Estimated by a model fitted to DFT

At the ML-predicted hybrid DFT (HSE06) level, a pair made of a substitutional Be impurity at the La site and a substitutional S impurity at the O site in A-lanthanum sesquioxide (remark: shallow levels aren't counted) shows a (+/−) charge transition level above the VBM of 2.34 eV.

According to surrogate hybrid DFT (HSE06), a pair made of a substitutional Hf impurity at the B site and a N-on-B antisite defect in h-boron nitride has an E_b (Hf_B[−] + N_B[0] -> (Hf_B-N_B)[−], positive = bound) of 2.39 eV.